- YbMn2Ge2 (I4/mmm), (001) surface: ML-RPBE CO adsorption energy using the revised PBE functional of Hammer, Hansen and Nørskov -0.99 eV
- Rb4W2O6S2·3H2O (C2/c): ML-DFT (r2SCAN) shear modulus μ 7.7 GPa
- a-Si0.71Te0.29O1.479N0.347: ML-r²SCAN with HSE06's shift (remark: a learned potential made the glass; this method failed a lab check) estimated optical band gap Eg from the Tauc plot 3.68 eV
- tetragonal MgInAlS4 (P4122), neutral S vacancy defect (VS), S-rich growth conditions: ML-r²SCAN+rVV10 defect formation enthalpy ΔHf 2.95 eV
- TiSnTeO7 (P-1): ML-DFT (r2SCAN) estimated band gap 2.54 eV
- monoclinic RbH3As2Te6 (P2/m): ML-DFT (r2SCAN) valence-band hole effective mass 0.60 mₑ
- amorphous Si85B15 oxynitride with 23% N: ML-r²SCAN with HSE06's shift (remark: a learned potential made the glass; this method failed a lab check) estimated optical band gap Eg from the Tauc plot 5.68 eV
- orthorhombic Ba4RuO5 (Immm): ML-DFT (r2SCAN) K0 90 GPa
- tetragonal Ca3Ti2O7 (I4/mmm), (110) slab: ML-DFT (r2SCAN) surface energy 1.05 J/m^2
- orthorhombic Ca2MgZn5 (Cmcm): ML-DFT (r2SCAN) estimated band gap 0.00 eV
- rhombohedral TlBi2AuTe4 (R-3m), (10-11) slab: ML-r²SCAN+rVV10 surface energy 0.38 J/m^2
- NiRhCu4 (C2/m): ML-DFT (r2SCAN) formation energy per atom 0.04 eV/atom